Approximate values from a learned model for possibly hypothetical materials (not calculations)

We ran ML-r2SCAN meta-GGA on Ba2O4Si (Imma, orthorhombic) and found that its high-frequency dielectric constant ε∞ (r2SCAN) is 3.35.

When CrO6Sr2U (P21/c, monoclinic) is calculated with ML-HSE06 hybrid DFT, the clamped-ion dielectric permittivity ε(∞) is 4.29.

We ran ML-r2SCAN meta-GGA on BaO6Sr2W (P21, monoclinic) and found that its high-frequency dielectric constant ε∞ (r2SCAN) is 3.90.

When RbCd(NO2)3 (R3) is calculated with ML-HSE06 hybrid DFT, the clamped-ion dielectric permittivity ε(∞) is 2.57.

When BiCuS3Sr (P1, triclinic) is calculated with ML-r2SCAN meta-GGA, the high-frequency dielectric constant ε∞ (r2SCAN) is 8.4.

When S4SiTl2 (P-1, triclinic) is calculated with ML-HSE06 hybrid DFT, the clamped-ion dielectric permittivity ε(∞) is 5.83.

When Sc7Ni9O24 (P1) is calculated with ML-HSE06 hybrid DFT, the clamped-ion dielectric permittivity ε(∞) is 6.19.

When AlBO3 (R-3c, rhombohedral) is calculated with ML-HSE06 hybrid DFT, the clamped-ion dielectric permittivity ε(∞) is 2.98.

We ran ML-HSE06 hybrid DFT on Li3Ni3O7Ta (R3, rhombohedral) and found that its clamped-ion dielectric permittivity ε(∞) is 4.13.

We ran ML-r2SCAN meta-GGA on Ba3DyO6Rh (R-3c, rhombohedral) and found that its clamped-ion dielectric permittivity ε(∞) is 4.68.

We ran ML-r2SCAN meta-GGA on AlMoO4Zn (Cmcm, orthorhombic) and found that its clamped-ion dielectric permittivity ε(∞) is 4.31.

When FeMoO7Sb (P-1, triclinic) is calculated with ML-HSE06, on the structure from r²SCAN+U+rVV10, the clamped-ion dielectric permittivity ε(∞) is 4.13.

When Cl4FeK (Pnna, orthorhombic) is calculated with ML-r²SCAN+U+rVV10 and HSE06, the clamped-ion dielectric permittivity ε(∞) is 2.77.

We ran ML-r2SCAN meta-GGA on Ge3O12TiZr2 (P2/c, monoclinic) and found that its high-frequency dielectric constant ε∞ (r2SCAN) is 4.55.

We ran ML-r²SCANh on Cs2K2O10Pb3U (Cm, monoclinic) and found that its clamped-ion dielectric permittivity ε(∞) is 4.27.

When C6H4AgN3O3 (P21/c, monoclinic) is calculated with ML-r2SCAN meta-GGA, the clamped-ion dielectric permittivity ε(∞) is 3.34.

When BFO (Pnma, orthorhombic) is calculated with ML-r²SCAN and HSE06, the clamped-ion dielectric permittivity ε(∞) is 2.03.

We ran ML-HSE06 hybrid DFT on Ga3S5Tl (Pcca, orthorhombic) and found that its clamped-ion dielectric permittivity ε(∞) is 5.57.

We ran ML-HSE06 hybrid DFT on CaF6Ir (Fm-3m, cubic) and found that its clamped-ion dielectric permittivity ε(∞) is 2.06.

We ran ML-r²SCAN0 on Li4O9Re2 (P1, triclinic) and found that its clamped-ion dielectric permittivity ε(∞) is 2.74.

We ran ML-r2SCAN meta-GGA on Sn3O4 (Pca21) and found that its clamped-ion dielectric permittivity ε(∞) is 5.47.

When F2Mn2OS2Sr2 (I4/mmm, tetragonal) is calculated with ML-r²SCAN and HSE06, the clamped-ion dielectric permittivity ε(∞) is 4.16.

When CaGa4Hf4O17Sr2 (Cmcm, orthorhombic) is calculated with ML-r2SCAN meta-GGA, the clamped-ion dielectric permittivity ε(∞) is 3.85.

When Zn2CdAgF10 (P1) is calculated with ML-HSE06 hybrid DFT, the clamped-ion dielectric permittivity ε(∞) is 3.28.